{"formula": "CdTe/Hg0.6875Mg0.3125Te on InAs(110)", "xc": "ML-HSE06 + SOC", "remark": "this method failed a lab check", "barrier height for electrons going from CdTe to Hg₀.₆₈₇₅Mg₀.₃₁₂₅Te [eV]": -0.45}